Estimates for ideal, clean interfaces

- interface between Na(110) and FeSi-type RhSi(110): ML-r²SCAN+rVV10 (remark: this method has passed no lab check, and failed one on pairs that react) work of separation 1.6 J m⁻²
- CuCrO2(1-102) covered by CsCuO(110): ML-r²SCAN+rVV10 work of separation 0.5 J m⁻²
- Pt2Ge3(100) covered by PtTe(0001): ML-r²SCAN+rVV10 work of separation 1.3 J m⁻²
- P4/nmm Ta2Se(001) on Pm-3m Na3OCl(100): ML-r²SCAN+rVV10 (remark: this method failed a lab check: work of separation) work of separation 0.4 J m⁻²
- Ni3N(0001) covered by TiH2(101): ML-r²SCAN+rVV10 work of separation 3.3 J m⁻²
- Be(0001) on YB6(111) (calcium hexaboride structure): ML-r²SCAN+rVV10 (remark: this method has passed no lab check, and failed one on pairs that react) work of separation 2.4 J m⁻²
- BaSiO3(001) covered by MnPd(110): ML-r²SCAN+rVV10 (remark: this method failed a lab check: work of separation) work of separation 0.9 J m⁻²
- Pa-3 PdSb2(110) on P63/m Nb3Te4(10-10): ML-r²SCAN+rVV10 work of separation 1.2 J m⁻²
- NaF(100) covered by cubic GaN(110): ML-r²SCAN+rVV10 work of separation 0.5 J m⁻²
- NaF(100) covered by LiPb(01-12): ML-r²SCAN+rVV10 (remark: this method failed a lab check: work of separation) work of separation 0.4 J m⁻²
- Ti2GaC(0001) covered by Ni3N(0001): ML-r²SCAN+rVV10 work of separation 5.8 J m⁻²
- Pd(111) on Al2O3(0001) (corundum structure): ML-r²SCAN+rVV10 (remark: this method failed a lab check: a work of adhesion's change between two substrates) work of separation 1.3 J m⁻²
- Li(110) covered by LiGa(110): ML-r²SCAN+rVV10 work of separation 1.4 J m⁻²
- interface between Pt3Sn(111) and scheelite-type HfGeO4(001): ML-r²SCAN+rVV10 (remark: this method failed a lab check: a work of adhesion's change between two substrates) work of separation 0.8 J m⁻²
- RbErS2(10-14) covered by As2Se3(010): ML-r²SCAN+rVV10 work of separation 0.3 J m⁻²
- orthorhombic CaSnO3(100) covered by Cr3Si(110): ML-r²SCAN+rVV10 (remark: this method failed a lab check: work of separation) work of separation 3.3 J m⁻²
- NbGe2(0001) covered by CoSi2(111): ML-r²SCAN+rVV10 work of separation 2.8 J m⁻²
- Hf3AlN(010) covered by Rh2P(111): ML-r²SCAN+rVV10 work of separation 4.3 J m⁻²
- Im-3m Cs(110) on C2/m CuAl(11-2): ML-r²SCAN+rVV10 work of separation 0.9 J m⁻²
- Pnma SrZnO2(100) on R-3m Al4C3(0001): ML-r²SCAN+rVV10 work of separation 1.1 J m⁻²
- Pb(001) on NaTaO3(001) (orthorhombic perovskite structure): ML-r²SCAN+rVV10 (remark: this method failed a lab check: a work of adhesion's change between two substrates) work of separation 0.4 J m⁻²
- Al(111) covered by YCu5(10-10): ML-r²SCAN+rVV10 work of separation 2.5 J m⁻²
- P63/mmc TiSe(10-10) on Fm-3m ScSb(100): ML-r²SCAN+rVV10 work of separation 0.5 J m⁻²
- cubic GeTe(100) covered by NdCd(110): ML-r²SCAN+rVV10 (remark: this method failed a lab check: work of separation) work of separation 1.6 J m⁻²